A fitted model's guesses (not calculations):

ML-r²SCAN+rVV10 run on Zr-Pb-Y-Si-O-N glass (cation ratio Zr:Pb:Y:Si = 38:22:23:17, N/(N+O) = 0.26) (remark: a learned potential made the glass) finished: elastic modulus = 96 GPa
ML-DFT (r2SCAN) run on Sr24MnZn3Rh8 in #5 finished: E_f = -0.17 eV atom⁻¹
ML-DFT (r2SCAN) run on TiW4 in #12, (20-1) surface finished: E_vac − EF = 3.98 eV
ML-DFT (r2SCAN) run on Ca2AlScO6 in #14 finished: E_f = -3.08 eV atom⁻¹
ML-r²SCAN with HSE06 band edges run on ScPd2Ga on GaN(10-10) (remark: this method failed a lab check) finished: n-type barrier height = 0.78 eV
ML-DFT (r2SCAN) run on Ce3Zn2Ge3 in #63, (010) surface finished: E_vac − EF = 2.68 eV
ML-DFT (r2SCAN) run on CeCu2Ge2 in #139 finished: E_f = -0.56 eV atom⁻¹
ML-r²SCAN+rVV10 with HSE06 band edges run on rhombohedral Bi(01-12)/cubic Bi4Si3O12(100) Schottky contact (remark: this method failed a lab check) finished: n-type barrier height = 1.87 eV
ML-r²SCAN with HSE06 band edges run on ordered Ba0.5Sr0.5Hf0.5Zr0.5O3 in #216, Cr substituting for Zr, growth conditions giving the lowest defect formation energy (remark: further charges may be stable) finished: formation energy for EF in the middle of the band gap = 0.38 eV
ML-r²SCAN+rVV10 run on TiSiOx glass (Ti:Si = 55:45) (remark: a learned potential made the glass) finished: elastic modulus = 77 GPa
ML-r²SCAN+rVV10 run on C6H8CdCl2O2 in #11, neutral C vacancy, μ_C at the C-rich limit finished: ΔEf = 0.47 eV
ML-DFT (r2SCAN) run on Ca2AgSbS4 in #42, at a temperature of 300 K finished: isotopically pure lattice thermal conductivity = 1.02 W/(m·K)
an ML model of the study of a defect (r²SCAN+rVV10, against HSE06's band edges, with one trapped carrier's self-interaction removed) run on germanium diselenide in #14, H interstitial defect (remark: further charges may be stable) finished: formation energy of the defect with the Fermi level at mid-gap, under growth conditions that favour it = 1.40 eV
ML-DFT (r2SCAN) run on double perovskite La2MnCrO6, neutral O vacancy, μ_O at the O-rich limit finished: ΔEf = 4.68 eV
ML-DFT (r2SCAN) run on BaZnNpO5 in C2/c finished: estimated VBM–CBM gap = 1.87 eV
ML-r²SCAN+rVV10 run on antiferroelectric PbZrO3(100)/rhombohedral Al2O3(0001) interface, coincidence cell 2 (remark: this method failed a lab check) finished: work of separation per unit area = 1.24 J m-2